crystal	functional	remark	result
Ga2O3(01-12) [R-3c]/SrO(100) [Fm-3m] junction	ML-r2SCAN+rVV10 with HSE06 band edges	-	VBO (Ga2O3 − SrO) -0.5 eV
SrBiO3(010) [P2_1/c]/Ag2MoO4(110) [Fd-3m] junction	ML-r2SCAN+rVV10 with HSE06 band edges	-	VBO (SrBiO3 − Ag2MoO4) 0.8 eV
RuSb2(010) [Pnnm]/SrS2(001) [I4/mcm] junction	ML-r2SCAN+rVV10 with HSE06 band edges	-	VBO (RuSb2 − SrS2) 0.1 eV
I4/mmm Ba2HfS4(001) on C2/c Nb2O5(100)	ML-r2SCAN+rVV10 with HSE06 band edges	-	VBO (Ba2HfS4 − Nb2O5) 2.2 eV
P63/mmc MoSe2(0001) on Pbca HfO2(010)	ML-r2SCAN+rVV10 with HSE06 band edges	-	VBO (MoSe2 − HfO2) 3.0 eV
Fm-3m Mg2Sn(111) on P-3m1 SnSe2(0001)	ML-r2SCAN+rVV10 with HSE06 band edges	-	VBO (Mg2Sn − SnSe2) 1.1 eV
CaP(10-10) [P-62m]/Sr2Nb2O7(010) [Cmc2_1] junction	ML-r2SCAN+rVV10 with HSE06 band edges	-	VBO (CaP − Sr2Nb2O7) 3.7 eV
R-3c Al2O3(0001) on P63/mmc Al5C3N(0001)	ML-r2SCAN+rVV10 with HSE06 band edges	-	VBO (Al2O3 − Al5C3N) -2.8 eV
Pnma La2TiO5(100) on Pca21 Bi2MoO6(100)	ML-r2SCAN+rVV10 with HSE06 band edges	-	VBO (La2TiO5 − Bi2MoO6) -0.1 eV
TiNiSn(100) [F-43m]/YScO3(001) [Pnma] junction	ML-r2SCAN+rVV10 with HSE06 band edges	-	VBO (TiNiSn − YScO3) 3.0 eV
R-3m Sb2Te2Se(0001) on Fd-3m ZnAl2O4(100)	ML-r2SCAN+rVV10 with HSE06 band edges	-	VBO (Sb2Te2Se − ZnAl2O4) 3.8 eV
SnO2(110) [P4_2/mnm]/CdCN2(01-12) [R-3m] junction	ML-r2SCAN+rVV10 with HSE06 band edges	-	VBO (SnO2 − CdCN2) -1.9 eV
RbTmS2(10-14) [R-3m]/Ga3PO7(11-20) [R3m] junction	ML-r2SCAN+rVV10 with HSE06 band edges	4f levels left out	VBO (RbTmS2 − Ga3PO7) 2.2 eV
MgBr2(0001) [P-3m1]/YSF(10-10) [P6_3/mmc] junction	ML-r2SCAN+rVV10 with HSE06 band edges	-	VBO (MgBr2 − YSF) -0.8 eV
InP(110) [F-43m]/NaBr(100) [Fm-3m] junction	ML-r2SCAN+rVV10 with HSE06 band edges	-	VBO (InP − NaBr) 2.0 eV
NaNO3(10-11) [R-3c]/CuInS2(110) [I-42d] junction	ML-r2SCAN+rVV10 with HSE06 band edges	-	VBO (NaNO3 − CuInS2) -3.1 eV
Na3As(10-10) [P6_3/mmc]/K2O(110) [Fm-3m] junction	ML-r2SCAN+rVV10 with HSE06 band edges	-	VBO (Na3As − K2O) 1.1 eV
SbI3(0001) [R-3]/Ba2TiO4(10-1) [P2_1/c] junction	ML-r2SCAN+rVV10 with HSE06 band edges	-	VBO (SbI3 − Ba2TiO4) 0.4 eV
Pnma Sb2S3(100) on Cccm SrGa2Te4(010)	ML-r2SCAN+rVV10 with HSE06 band edges	-	VBO (Sb2S3 − SrGa2Te4) -1.3 eV
Fm-3m NdN(100) on P42/nmc HfO2(100)	ML-r2SCAN+rVV10 with HSE06 band edges	4f levels left out	VBO (NdN − HfO2) 2.5 eV
HfO2(010) [Pbca]/Ca2SnO4(010) [Pbam] junction	ML-r2SCAN+rVV10 with HSE06 band edges	-	VBO (HfO2 − Ca2SnO4) -0.2 eV
CdSe(110) [F-43m]/Sc2O2S(0001) [P6_3/mmc] junction	ML-r2SCAN+rVV10 with HSE06 band edges	-	VBO (CdSe − Sc2O2S) 0.2 eV
Pna21 ZnGeN2(010) on Fm-3m MnS(100)	ML-r2SCAN+rVV10 with HSE06 band edges	-	VBO (ZnGeN2 − MnS) -1.0 eV
CdZnTe2(100) [P-4m2] [zincblende (110)]/Ca3BN3(110) [P4/mmm] junction, fit 2	ML-r2SCAN+rVV10 with HSE06 band edges	-	VBO (CdZnTe2 − Ca3BN3) -0.6 eV
CuInS2(110) [I-42d]/MoSe2(0001) [P6_3/mmc] junction, fit 2	ML-r2SCAN+rVV10 with HSE06 band edges	-	VBO (CuInS2 − MoSe2) -0.3 eV
P63mc MgTe(10-10) on P42/mnm GeO2(100)	ML-r2SCAN+rVV10 with HSE06 band edges	-	VBO (MgTe − GeO2) 3.1 eV
CaMg2Bi2(10-11) [P-3m1]/Ga2AsP(100) [P-4m2] [zincblende (110)] junction	ML-r2SCAN+rVV10 with HSE06 band edges	-	VBO (CaMg2Bi2 − Ga2AsP) 1.0 eV
Pnma LaInO3(100) on F-43m GaAs(100)	ML-r2SCAN+rVV10 with HSE06 band edges	-	VBO (LaInO3 − GaAs) -2.9 eV
In2Si2O7(110) [C2/m]/La2Zr2O7(110) [Fd-3m] junction	ML-r2SCAN+rVV10 with HSE06 band edges	-	VBO (In2Si2O7 − La2Zr2O7) -0.8 eV
ZnAs(001) [Pbca]/TiNiSn(110) [F-43m] junction	ML-r2SCAN+rVV10 with HSE06 band edges	-	VBO (ZnAs − TiNiSn) 0.1 eV
Ca4P2O(001) [I4/mmm]/TaON(100) [P2_1/c] junction	ML-r2SCAN+rVV10 with HSE06 band edges	-	VBO (Ca4P2O − TaON) 2.3 eV
K2SiF6(111) [Fm-3m]/TaON(100) [P2_1/c] junction	ML-r2SCAN+rVV10 with HSE06 band edges	-	VBO (K2SiF6 − TaON) -2.5 eV